NaTl2YCl6 (sodium thallium yttrium chloride) [R3] was studied in ML-r2SCAN+rVV10, where its electron effective mass equals 1.63 m_e. Within ML-DFT-r2SCAN, the (210) surface plane of CeYO3 (cerium yttrium oxide) [Pnma] is found to have a surface energy of 1.06 J/m2. CuPd(110) on VC(001) (rock salt structure) was studied in ML-r2SCAN+rVV10 (remark: this method failed a lab check), where its work of separation equals 2.67 J/m². Within ML-HSE06 with spin–orbit coupling, the In0.0625Ga0.9375P0.5625Sb0.4375–InxAl1−xP (x = 0.5) heterointerface, (001) orientation, at the in-plane lattice constant of GaAs (remark: this method failed a lab check) is found to have a hole barrier from the first layer into the second of 1.14 eV. Within ML-DFT-r2SCAN, SrTaO2N (strontium tantalum oxynitride) [I4/mcm] is found to have a mean lattice thermal conductivity with one isotope of each element at 300 K by the Boltzmann equation in r2SCAN of 6.6 W/(m K). MnCo4Sb [C2/m] was studied in ML-DFT-r2SCAN, where its plasma frequency equals 3.94 eV. A neutral Te vacancy in ordered Rb2Te1.5S1.5 [P4/mmm] (Te-rich) was studied in ML-DFT-r2SCAN, where its formation energy equals 0.76 eV. KAgMn2Cl6 (potassium silver manganese chloride) [R3] was studied in ML-DFT-HSE06, where its estimated band gap equals 4.61 eV. a-As30Ge18Sb13Se6Te33 was studied in ML-r2SCAN+D3 (remark: a learned potential made the glass), where its formation energy equals 0.06 eV/atom. ordered Sr3Sb0.5P1.5 [P2_1/m] was studied in ML-r2SCAN+rVV10, where its hole mass equals 1.02 m_e. Within ML-DFT-r2SCAN, CaCdI2Cl2 [Pbcn] (remark: without LO-TO splitting) is found to have a highest zone-center phonon of 255 cm-1. Within ML-DFT-r2SCAN, Co3Sr on amorphous SiO2 (remark: a learned potential made the glass; this method failed a lab check) is found to have an effective work function of 2.94 eV. Within ML-HSE06 with spin–orbit coupling, the aluminum arsenide–ZnxCd1−xS (x = 0.6875) heterointerface, (001) orientation, at the in-plane lattice constant of InP (remark: this method failed a lab check) is found to have a hole barrier from the first layer into the second of 0.87 eV. BaCuAlS3 [C2/m] was studied in ML-r2SCAN+rVV10, where its electron effective mass equals 0.51 m_e. Within ML-DFT-r2SCAN, the Cd2ZnGaSi2P5S (010) surface [P1] is found to have a surface energy of 0.73 J/m2. CuAu(101) on TiO2-ended SrTiO3(001) (cubic perovskite structure) was studied in ML-r2SCAN+rVV10 with HSE06 band edges, where its electron barrier equals 0.42 eV.